Task: estimate the ML-r2SCAN result for BaHgSe2 (Pca21, orthorhombic).
Answer: clamped-ion permittivity ε_∞ computed with the r2SCAN functional 6.3

Q: What does ML-r2SCAN give for Hf2Mn3Zn18In4Ag5 (Pmm2, orthorhombic)?
A: The heat of formation is -0.1 eV atom⁻¹.

Q: What does ML-r²SCAN+rVV10 with HSE06 band edges give for S vacancy in RbGaS2 (I-42d) (remark: further charges may be stable)?
A: The acceptor ionization energy (0/-1) is 3.1 eV.

Q: What does ML-r2SCAN give for a neutral vacancy on the Si sublattice in ordered TiGe0.75Si0.25 (P21/m, monoclinic) (Si-rich)?
A: The defect formation energy is 2.3 eV.

Task: estimate the ML-r2SCAN result for Co4SiC3 (P63/mmc, hexagonal).
Answer: intrinsic resistivity at 300 K 31 uOhm cm

Q: What does ML-r2SCAN give for Ba2ZnHfSnO3 (P4/nmm, tetragonal)?
A: The elastic shear modulus is 42 GPa.

Q: What does ML-r²SCAN+rVV10 give for a (11-1) slab of Al4SnO7 (C2/c, monoclinic)?
A: The ionization potential is 6.3 eV.

Task: estimate the ML-r²SCAN+rVV10 with HSE06 band edges result for a native Sb interstitial in AlIn4GaSb6 (P4/mbm, tetragonal) (remark: further charges may be stable).
Answer: (+1/0) level relative to the valence band maximum 0.4 eV

Q: What does ML-r2SCAN give for ZrTiPNO (P31, trigonal)?
A: The isotropic average of the lattice thermal conductivity tensor at 300 K without isotopic disorder (phonon Boltzmann equation, r2SCAN meta-GGA) is 9 W/m·K.

Task: estimate the ML-r2SCAN result for a (010) slab of CaMg5Sn2 (Immm, orthorhombic).
Answer: vacuum work function 3.2 eV

Task: estimate the ML-r2SCAN result for a (010) slab of K3TaNb2O6(BO3)2 (Cm, monoclinic).
Answer: surface energy σ 1.1 J m⁻²

Task: estimate the ML-r²SCAN+rVV10 result for a stack of two PdTeSe monolayers (remark: this method failed a lab check).
Answer: work of adhesion (W_ad) 0.60 J m⁻²

Task: estimate the ML-r2SCAN result for amorphous (TiO2)0.81(ZnO)0.19 (remark: a learned potential made the glass).
Answer: low-frequency dielectric constant 29

Task: estimate the ML-r2SCAN result for a (10-11) slab of TaMoC2 (R-3m, rhombohedral).
Answer: surface energy σ 2.5 J m⁻²

Q: What does ML-r2SCAN give for GdGa3(BO3)4 (R32)?
A: The effective mass of holes is 6 m₀.

Q: What does ML-r²SCAN+rVV10 give for amorphous Ga6As17S77 (remark: a learned potential made the glass)?
A: The gravimetric density is 2.6 g/cm^3.

Q: What does ML-r²SCAN with HSE06's shift give for amorphous (SnO2)0.7(In2O3)0.111(ZrO2)0.189 (remark: a learned potential made the glass; this method failed a lab check)?
A: The estimated E_g (Tauc) is 2.8 eV.

Q: What does ML-r²SCAN with HSE06 band edges give for YB12 in contact with 3C-SiC(110) (remark: this method failed a lab check)?
A: The n-SBH is 0.7 eV.

Q: What does ML-r²SCAN+rVV10 give for BaLaPd2 (Pmmn, orthorhombic)?
A: The estimated E_gap is 0.0 eV.

Task: estimate the ML-r²SCAN+rVV10 with HSE06 band edges result for a monoclinic XeF4(10-2)/orthorhombic MoO3(100) stack.
Answer: valence band offset of XeF4 with respect to MoO3 -0.4 eV

Q: What does ML-HSE06 give for Sm2Gd2Mg2Mo2Cl2O13 (C2/m, monoclinic) (remark: 4f levels left out)?
A: The estimated E_gap is 3.7 eV.

Task: estimate the ML-r2SCAN result for Ba3CaScO4(AsO4) (Pc).
Answer: elastic shear modulus 50 GPa

Q: What does ML-HSE06 give for C3H5NO2SZn (P212121, orthorhombic)?
A: The estimated E_gap is 5.4 eV.

Q: What does ML-r2SCAN give for WRe3N (Pmm2, orthorhombic)?
A: The intrinsic resistivity at 300 K is 20 uOhm cm.

Task: estimate the ML-r²SCAN+rVV10 result for Pb(111) bonded to NaTaO3(001) (orthorhombic perovskite structure) (remark: this method failed a lab check).
Answer: separation work 0.4 J m⁻²

Q: What does ML-r²SCAN+rVV10 give for Pd2S3 (Pmmn)?
A: The effective mass of electrons is 0.8 m₀.

Task: estimate the ML-r2SCAN result for the Cu(N) alloy at 700 K.
Answer: grain-boundary segregation free energy ΔG_seg -0.6 eV

Q: What does ML-r²SCAN+rVV10 give for the cubic Mo3Si(100)/hexagonal Ta4AlC3(0001) interface (remark: this method failed a lab check)?
A: The ideal work of separation (W_sep) is 4.7 J m⁻².

Q: What does ML-r²SCAN+rVV10 give for Be(SCN)2 (C2)?
A: The effective mass of electrons is 1.3 m₀.

Task: estimate the ML-r2SCAN result for a neutral vacancy on the Hf sublattice in HfSn2 (Fm-3m, cubic) (Hf-rich).
Answer: defect formation energy 1.1 eV

Task: estimate the ML-HSE06 result for a native Sr interstitial in Sr4Nb2Te9 (P63/m, hexagonal) (remark: further charges may be stable).
Answer: (+1/0) level relative to the valence band maximum 0.9 eV

Task: estimate the ML-r²SCAN+rVV10 result for Cs2CaEuTe2 (P-4m2, tetragonal) (at 300 K).
Answer: lattice thermal conductivity κ_l in the absence of isotopic disorder 1.1 W/m·K